Estimated by a model fitted to DFT

Fm-3m ThP(100) on P63/mmc Hf(0001) by ML-estimated r²SCAN+rVV10 -> work of separation 2.55 J/m2
Ta$_{3}$N$_{5}$(001) (Cmcm) covered by Hf$_{2}$Te(100) (C2/m) by ML-estimated r²SCAN+rVV10 (remark: this method failed a lab check: work of separation) -> work of separation 2.49 J/m2
LaBr$_{3}$(10$\bar{1}$0) (P6$_{3}$/m) covered by Al(110) (Fm$\bar{3}$m) by ML-estimated r²SCAN+rVV10 (remark: this method failed a lab check: work of separation) -> work of separation 0.29 J/m2
GeTe(110) (Fm$\bar{3}$m) covered by PaIr$_{3}$(100) (Pm$\bar{3}$m) by ML-estimated r²SCAN+rVV10 (remark: this method failed a lab check: work of separation) -> work of separation 3.17 J/m2
B-ended ScB$_{2}$(11$\bar{2}$1)–Al(001) interface by ML-estimated r²SCAN+rVV10 (remark: this method has passed no lab check, and failed one on pairs that react) -> work of separation 2.95 J/m2
Mo$_{2}$N(001) (I4$_{1}$/amd) covered by Ni(111) (Fm$\bar{3}$m) by ML-estimated r²SCAN+rVV10 -> work of separation 3.78 J/m2
P-62m Pd2Si(10-10) on Pnnm Ti2Se(110) by ML-estimated r²SCAN+rVV10 -> work of separation 3.42 J/m2
V$_{3}$Ge(100) (Pm$\bar{3}$n) covered by TiAl$_{3}$(001) (I4/mmm) by ML-estimated r²SCAN+rVV10 -> work of separation 3.63 J/m2
SrSi$_{6}$N$_{8}$(100) (Imm2) covered by Hf(10$\bar{1}$0) (P6$_{3}$/mmc) by ML-estimated r²SCAN+rVV10 (remark: this method failed a lab check: work of separation) -> work of separation 4.34 J/m2
Pnma PtSi(101) on Cmce P(010) by ML-estimated r²SCAN+rVV10 (remark: this method failed a lab check: work of separation) -> work of separation 1 J/m2
P4/nmm HfSiS(001) on Fm-3m LiCl(100) by ML-estimated r²SCAN+rVV10 (remark: this method failed a lab check: work of separation) -> work of separation 0.62 J/m2
YSi$_{2}$(103) (I4$_{1}$/amd) covered by YGe$_{3}$(010) (Cmcm) by ML-estimated r²SCAN+rVV10 -> work of separation 1.95 J/m2